None of the values below was calculated or measured; each is a machine-learned estimate of what the named method would yield. Some random noise has been added.

ML-estimated HSE06 predicts the association energy for neutral defects (> 0 is attractive) for the Cr-Li pair (Cr_i–Li_Ge) in zincblende Si0.5Ge0.5 (ordered alloy structure) to be 2.35 eV.
Property: association energy (energy cost of separating the pair) for neutral defects; system: La on Si's site next to interstitial Cu in zinc-blende SiGe (F-43m, an ordered alloy); ML-estimated HSE06 value: 2.11 eV.
With ML-estimated HSE06, the pairing energy (> 0 is attractive) for neutral pair from neutral constituents for the ruthenium–hafnium complex (Ru_i–Hf_i) in α-Ge is 1.80 eV.
For the E$_{bind}$ for neutral defects (positive if bound) of a defect pair of nitrogen at the silicon position and tin at the germanium position in zinc-blende Si$_{0.5}$Ge$_{0.5}$ (F$\bar{4}$3m, ordered mixed crystal), ML-estimated HSE06 yields 0.4 eV.
Entry for the complex formed by N in an interstitial position and substitutional Sc in diamond cubic Si (#227): ML-estimated HSE06 pair binding energy (neutral defects, positive = bound) = 2.3 eV.
We report the ML-estimated HSE06 total complex binding energy (summed formation energies of the neutral constituents minus that of the neutral cluster) for a complex of one vacancy and one Ge and one Sn on adjoining lattice sites in Si as 1.6 eV.
Evaluating the binding energy (positive if they attract) (between neutral defects) for Li on Si's site next to interstitial W in diamond cubic Si (Fd-3m) with ML-estimated HSE06 gives 2.4 eV.
For a cobalt–oxygen defect pair (Co_i–O_i) in diamond cubic Si, the ML-estimated HSE06 binding energy (positive if they attract) (between neutral defects) is 0.5 eV.
Our ML-estimated HSE06 estimate of the binding energy (positive if they attract) (between neutral defects) for W_{i}-Mg_{Si} in zinc-blende Si0.5Ge0.5 (ordered alloy phase) is about 1.88 eV.
For a single C interstitial bound to the vacancy-centred TeV cluster in diamond-cubic Ge (Fd-3m) (remark: all defects neutral), the interstitial-to-cluster binding energy expected from ML-estimated HSE06 is 3.2 eV.
We report the ML-estimated HSE06 association energy (positive = bound) for neutral defects for Sc on Ge's site next to interstitial Mn in zinc-blende SiGe (F-43m, an ordered alloy) as 2.0 eV.
The table lists the ML-estimated HSE06 binding energy of the complex for neutral defects (energy released on pairing) for a pair made of a substitutional vanadium dopant and Ru in an interstitial position in α-germanium as 2.1 eV.
With ML-estimated HSE06, the complex binding energy (neutral defects, > 0 is attractive) for Ag on Ge's site next to Cd on Ge's site in zinc-blende SiGe (F-43m, an ordered alloy) is about 0.5 eV.
The ML-estimated HSE06 number for the association energy (neutral defects, positive if bound) of Cd on Ge's site next to interstitial S in diamond-cubic Ge (Fd-3m) is 1.0 eV.
For the silver–scandium complex (AgSi–ScSi) in zinc-blende Si0.5Ge0.5 (ordered mixed crystal), the binding energy (positive if they attract) (between neutral defects) expected from ML-estimated HSE06 is 0.9 eV.
For the binding energy (positive if bound) for neutral pair from neutral constituents for N on Si's site next to interstitial B in zinc-blende SiGe (F-43m, an ordered alloy), the ML-estimated HSE06 value is 4.0 eV.
Using ML-estimated HSE06, we find that the Eb for neutral defects (positive if bound) for Cr on Ge's site next to Cr on Ge's site in diamond-cubic Ge (Fd-3m) is about 2.3 eV.
For the binding energy (positive if they attract) (between neutral defects) of Se on Ge's site next to interstitial Al in diamond-cubic Ge (Fd-3m), ML-estimated HSE06 yields 2.2 eV.
